Calculated results with some random noise added

Task: estimate the approximate HSE06 result for a complex of a single O vacancy and the Sc-on-Hf substitution at nearest-neighbour separation in monoclinic HfO2.
Answer: equilibrium binding energy at mid-gap 1.03 eV